Formula & Symmetry & Method & Bare plasma frequency ω_pl [eV] \\
\hline
Mg3Ag4Al2 & C2/m, No. 12 & ML-r2SCAN & 6.26 \\
Y8Tc2Bi & C2/m, No. 12 & ML-r2SCAN & 1.74 \\
Sr2Mg5Ge3 & Ibam, No. 72 & ML-r2SCAN & 2.24 \\
ordered Sn0.5Ge0.5As & Ima2, No. 46 & ML-r2SCAN & 6.90 \\
ScLa2Sn4 & C2/m & ML-r2SCAN & 2.52 \\
Mn2Pt9Zn & P4/mmm, No. 123 & ML-r2SCAN & 4.92 \\
Ta2Nb2AlMo2W & F-43m & ML-r2SCAN & 4.37 \\
CeGaAgIr2W & P-6, No. 174 & ML-r2SCAN & 2.49 \\
ordered Fe2Ga0.5Al2.5 & P4/mmm, No. 123 & ML-r2SCAN & 2.96 \\
ScPdGa2 & Cmcm, No. 63 & ML-r2SCAN & 4.31 \\
Li6Zn4PtO14 & R-3, No. 148 & ML-r2SCAN & 1.48 \\
CoMo2S4 & C2/m & ML-r2SCAN & 1.49 \\